Crystal & Symmetry & Case & Theory & Remark & Result \\
\hline
thallium calcium telluride (Tl2CaTe2) & R-3m & H_i & an ML model of the study of a defect (r2SCAN, against HSE06's band edges) & further charges may be stable & defect's formation energy in mid-gap, under the growth that favours it 1.24 eV \\
potassium manganese oxide (KMn27O42) & P-3 & - & ML-r2SCAN meta-GGA & - & formation energy -2.07 eV/atom \\
scandium selenide (Sc3Se5) & C2 & - & ML-r2SCAN+rVV10 & - & formation energy -1.81 eV/atom \\
yttrium oxide (Y2O) & R-3m & (10-14)-oriented surface & ML-r2SCAN+rVV10 & - & work function 2.85 eV \\
C4H6AuClN2 (103) surface & P-1 & from the bulk band edges & ML-r2SCAN+rVV10 & - & ionization energy 6.28 eV \\
MgBeSiTe4 & P2_1/m & - & ML-r2SCAN+rVV10 & - & predicted band gap 0.87 eV \\
NaCr2ThO8 & I-4m2 & neutral O vacancy, O-rich & ML-r2SCAN meta-GGA & - & formation energy 3.65 eV \\
Ba3Sn2O5S2 & I2_13 & - & ML-r2SCAN+rVV10 & - & mean electron effective mass 0.35 m_e \\
HfTi3N2 & Amm2 & - & ML-HSE06 hybrid DFT & - & predicted band gap 0.00 eV \\
intermetallic NbNi & P4/nmm & - & ML-r2SCAN meta-GGA & - & predicted band gap 0.00 eV \\
cubic CsF (100) deposited on tetragonal Ba2CaWO6 (001) & - & - & ML-r2SCAN+rVV10 with HSE06 band edges & - & valence offset (film less substrate) -2.20 eV \\
Mg6TiZn16Ni2Au2 & R3m & - & ML-r2SCAN meta-GGA & - & predicted band gap 0.00 eV \\